formula  space group  system  theory  remark  result
K2O4U  I4/mmm  Sr_{K} center  ML-r2SCAN with HSE06 band edges  further charges may be stable  trap level E_t − E_v (+/0) 2.92 eV
crystalline V3Zr on top of Al2O3  -  -  ML-r²SCAN  a learned potential made the glass; this method failed a lab check  effective work function 3.57 eV
amorphous Nb2O5-Ta2O5-Al2O3 (molar ratio 65:30:5)  -  -  ML-r²SCAN  a learned potential made the glass  dielectric constant κ (static) 20.8
(11-2) BiC2KO6 surface  C2/c  -  ML-r²SCAN  -  E_surf 0.28 J/m2
monolayer PtTe2 on As(0001)  -  -  ML-r2SCAN+rVV10  -  unrelaxed work of separation W_sep 0.30 J/m2
Ba2La2Mg2O12TiW  P-3m1  -  ML-r²SCAN  -  hole effective mass 2.48 m₀
(10-10) CoNb3 surface  P63/mmc  -  an ML model of the study of adsorption in HSE06 (starting from r2SCAN's structures)  -  E_ads(H) from HSE06 -1.08 eV
two-layer BaSb2F12 slab  -  -  ML-r2SCAN+rVV10  this method failed a lab check  work of separation 0.284 J/m2
amorphous Si34Ge22Sb22Te22  -  -  ML-r2SCAN+rVV10  a learned potential made the glass  mass density ρ_m 4.83 g cm⁻³
Ca2PdGe  Amm2  -  ML-r²SCAN  -  bare plasma frequency ω_pl 3.48 eV
Zn4Ta2O9  Pbcn  -  ML-r²SCAN  -  hole effective mass 2.49 m₀
SiC  P3m1  N on C's site  ML-r2SCAN with HSE06 band edges  further charges may be stable  trap level E_t − E_v (0/-) 3.09 eV
CrLa9Na3Te8Y3  Immm  -  ML-HSE  -  predicted band gap 0.00 eV
Ag2As2K3Na  Pm  -  ML-HSE  -  predicted band gap 1.58 eV
CdP2  P41212  -  ML-r2SCANh  -  electronic part of the relative permittivity (ε_el) 8.2
(0001) B10BiSc7Sn2 surface  P3m1  -  ML-r²SCAN  -  E_surf 0.27 J/m2
MoO6Sr2Tl  P21/c  -  ML-HSE  -  predicted band gap 1.14 eV
β-Al0.5In0.25Ga1.25O3/β-AlGa0.75In0.25O3 interface grown on β-In0.25Ga1.75O3(001)  -  -  an ML model of a dielectric-dependent hybrid + spin-orbit coupling  this method failed a lab check  valence-band edge of β-Al0.5In0.25Ga1.25O3 above that of β-AlIn0.25Ga0.75O3 0.21 eV
α-Pa(110) on a zinc-blende ZnTe(110) substrate  -  -  ML-r2SCAN+rVV10 with HSE06 band edges  this method failed a lab check  n-type barrier height 0.77 eV
O6SSr3  Cmc21  -  ML-r²SCAN  -  low-frequency dielectric constant 9.5
CaH4Zn  Cmcm  -  ML-r²SCAN  -  predicted band gap 3.36 eV
crystalline Hf3YN4 on amorphous Al2O3  -  -  ML-r²SCAN  a learned potential made the glass  unrelaxed work of separation 1.31 J/m2
film of TaRh3 on CdTe(001)  -  -  ML-r2SCAN with HSE06 band edges  this method failed a lab check  n-type barrier height 0.60 eV
CsNbS6TeZr  C2/c  -  ML-HSE  -  electronic part of the relative permittivity (ε_el) 6.10